Machine-learning estimates, not calculations

Interstitial Li next to interstitial O in β-Ga2O3 (C2/m) was studied in surrogate HSE06 hybrid DFT, where its binding energy Eb (energy cost of separating the pair) for Liᵢ⁺¹ + Oᵢ⁺¹ → (Liᵢ–Oᵢ)⁺² equals -0.18 eV.
Na on Hf's site next to Te on O's site in HfO2 (Pca21) was studied in ML-HSE06 hybrid DFT, where its binding energy Eb (energy cost of separating the pair) for n-type limit, EF = Ec equals 0.07 eV.
Within ML-predicted HSE06 hybrid DFT, a defect pair of lithium incorporated on the silicon sublattice and sulfur incorporated on the germanium sublattice (Li(Si)–S(Ge)) in zinc-blende SiGe (F4̄3m) (ordered alloy phase) is found to have a binding energy Eb (energy cost of separating the pair) for Li(Si)⁻² + S(Ge)⁺² → (Li(Si)–S(Ge))⁰ of 2.52 eV.
Within ML-estimated HSE06 hybrid DFT, Sr on La's site next to Ti on La's site in hexagonal La2O3 (P-3m1) is found to have a binding energy Eb (energy cost of separating the pair) for Sr(La)⁻¹ + Ti(La)⁺¹ → (Sr(La)–Ti(La))⁰ of 0.31 eV.
Mn migration by the interstitial mechanism in Y2O3 (Ia-3) (bixbyite, charge +4) was studied in ML-predicted r2SCAN meta-GGA, where its migration barrier equals 1.72 eV.
A defect pair of carbon incorporated on the gallium sublattice and interstitial cobalt (C(Ga)–Coᵢ) in wurtzite GaN was studied in ML-estimated HSE06 hybrid DFT, where its binding energy Eb (energy cost of separating the pair) for neutral pair from neutral constituents equals 1.58 eV.
A defect pair of scandium incorporated on the silicon sublattice and interstitial fluorine (Sc(Si)–Fᵢ) in ZrSiO₄ (I4₁/amd) was studied in ML-estimated HSE06 hybrid DFT (remark: shallow levels aren't counted), where its (-1/-2) double acceptor level above the valence band equals 2.01 eV.
Within ML-estimated HSE06 hybrid DFT, a defect pair of nickel incorporated on the carbon sublattice and interstitial copper (Ni(C)–Cuᵢ) in 4H-SiC is found to have a binding energy Eb (energy cost of separating the pair) for n-type limit, EF = Ec of 0.94 eV.
Diffusion of the I(O)-V(O) complex in rock-salt MgO (Fm3̄m) (singly positive) was studied in estimated r2SCAN meta-GGA, where its migration barrier equals 4.69 eV.
Within ML-predicted HSE06 hybrid DFT, a defect pair of antimony incorporated on the zinc sublattice and silicon incorporated on the zinc sublattice (Sb(Zn)–Si(Zn)) in cubic ZnS is found to have a binding energy Eb (energy cost of separating the pair) for p-type limit, EF = Ev of -0.69 eV.
Within ML-estimated HSE06 hybrid DFT, a defect pair of chlorine incorporated on the oxygen sublattice and nitrogen incorporated on the oxygen sublattice (Cl(O)–N(O)) in tetragonal rutile SnO₂ (remark: shallow levels aren't counted) is found to have a (+5/+2) transition level above the valence band of 0.45 eV.
Within ML-estimated HSE06 hybrid DFT, a defect pair of iron incorporated on the gallium sublattice and iron incorporated on the indium sublattice (Fe(Ga)–Fe(In)) in CuAu-I ordered InGaAs₂ (P4̄m2) (ordered alloy phase) (remark: shallow levels aren't counted) is found to have a (0/-1) acceptor level above the valence band of 0.45 eV.
Within ML-predicted r2SCAN meta-GGA, diffusion of interstitial phosphorus in wurtzite BeO (P6₃mc) (triply positive) is found to have a migration barrier of 2.22 eV.
Within surrogate HSE06 hybrid DFT, a defect pair of cadmium incorporated on the indium sublattice and molybdenum incorporated on the indium sublattice (Cd(In)–Mo(In)) in cubic In₂O₃ is found to have a binding energy Eb (energy cost of separating the pair) for Cd(In)⁻¹ + Mo(In)⁺³ → (Cd(In)–Mo(In))⁺² of 1.36 eV.
Diffusion of the Ge(Zr)-V(Zr) complex in tetragonal ZrO₂ (P4₂/nmc) (net charge -4) was studied in estimated r2SCAN meta-GGA, where its migration barrier equals 2.74 eV.
Diffusion of interstitial tungsten in zinc-blende InP (F4̄3m) (net charge +4) was studied in ML-predicted r2SCAN meta-GGA, where its migration barrier equals 1.79 eV.